Neural-network predictions for possibly hypothetical materials:

At the ML model of a dielectric-dependent hybrid+SOC level, a KxNa1−xTaO3 (x = 0.5)/PbHfxTi1−xO3 (x = 0.25) heterostructure, strained to SrTiO3 (001) (remark: this method failed a lab check) shows a band offset VBM(K0.5Na0.5TaO3) − VBM(PbHf0.25Ti0.75O3) of -1.32 eV.
According to an ML model of a dielectric-dependent hybrid+SOC, a SrHfO3/KTaO3 heterostructure, strained to Ba0.5Pb0.5SnO3 (001) (remark: this method failed a lab check) has a band offset VBM(SrHfO3) − VBM(KTaO3) of -0.49 eV.
According to an ML model of a dielectric-dependent hybrid+SOC, a KxAg1−xSbO3 (x = 0.5)/NaTaO3 heterostructure, strained to SrZr0.25Ti0.75O3 (001) (remark: this method failed a lab check) has a band offset VBM(K0.5Ag0.5SbO3) − VBM(NaTaO3) of 0.66 eV.
At the ML model of a dielectric-dependent hybrid+SOC level, a NaNbO3/KTaxNb1−xO3 (x = 0.75) heterostructure, strained to AgNbO3 (001) (remark: this method failed a lab check) shows a band offset VBM(NaNbO3) − VBM(KTa0.75Nb0.25O3) of 0.09 eV.
At the ML model of a dielectric-dependent hybrid+SOC level, a β-(AlxIn1−x)2O3 (x = 0.75)/β-AlxIn1−xGaO3 (x = 0.75) heterostructure, strained to β-Al0.75Ga1.25O3 (−201) (remark: this method failed a lab check) shows a band offset VBM(β-Al1.5In0.5O3) − VBM(β-Al0.75In0.25GaO3) of -0.07 eV.
According to an ML model of a dielectric-dependent hybrid+SOC, a PbTiO3/CaTiO3 heterostructure, strained to LaGaO3 (001) (remark: this method failed a lab check) has a band offset VBM(PbTiO3) − VBM(CaTiO3) of 1.21 eV.
At the ML model of a dielectric-dependent hybrid+SOC level, a β-(AlxGa1−x)2O3 (x = 0.375)/β-Al0.5In0.25Ga1.25O3 heterostructure, strained to β-Al1.5In0.5O3 (001) (remark: this method failed a lab check) shows a band offset VBM(β-Al0.75Ga1.25O3) − VBM(β-Al0.5In0.25Ga1.25O3) of -0.11 eV.
According to an ML model of a dielectric-dependent hybrid+SOC, LaGaO3/PbTiO3 on PbZr0.5Ge0.5O3(001) (remark: this method failed a lab check) has a band offset VBM(LaGaO3) − VBM(PbTiO3) of -1.12 eV.
According to an ML model of a dielectric-dependent hybrid+SOC, β-Al0.5In0.5GaO3/β-AlGaO3 on β-Al0.75Ga1.25O3(−201) (remark: this method failed a lab check) has a band offset VBM(β-Al0.5In0.5GaO3) − VBM(β-AlGaO3) of 0.68 eV.
According to an ML model of a dielectric-dependent hybrid+SOC, a PbHfO3/BiScO3 heterostructure, strained to Ba0.5Pb0.5Sn0.5Ti0.5O3 (001) (remark: this method failed a lab check) has a band offset VBM(PbHfO3) − VBM(BiScO3) of 0.06 eV.
At the ML model of a dielectric-dependent hybrid+SOC level, a KxAg1−xNbO3 (x = 0.5)/SrxPb1−xHfO3 (x = 0.5) heterostructure, strained to PbHfO3 (001) (remark: this method failed a lab check) shows a band offset VBM(K0.5Ag0.5NbO3) − VBM(Sr0.5Pb0.5HfO3) of -0.36 eV.
According to an ML model of a dielectric-dependent hybrid+SOC, a β-AlxIn1−xGaO3 (x = 0.5)/β-(AlxIn1−x)2O3 (x = 0.75) heterostructure, strained to β-Al0.25Ga1.75O3 (010) (remark: this method failed a lab check) has a band offset VBM(β-Al0.5In0.5GaO3) − VBM(β-Al1.5In0.5O3) of 0.47 eV.